According to ML-r2SCAN+rVV10, a-(Hf₀.₅₈Ti₀.₂₄Si₀.₁₈)O₂ (remark: a learned potential made the glass) has a mass density (ρ) of 6.88 g/cm3.

At the ML-r²SCAN level, the B_Ni + Ni_B antisite pair in dinickel boride (Ni₂B) [No. 58] (charge: 0) shows an antisite pair formation energy (nearby sites) of 3.56 eV.

According to ML-r2SCAN+rVV10 with HSE06 band edges, C2/m TaSb2(001) on P-3m1 CaZn2P2(0001) (remark: this method failed a lab check) has an electron injection barrier of 0.81 eV.

At the ML-r²SCAN level, a-Te-Si-W (32 at.% Si and 12 at.% W, balance Te) (remark: a learned potential made the glass) shows a static relative permittivity εr of 12.2.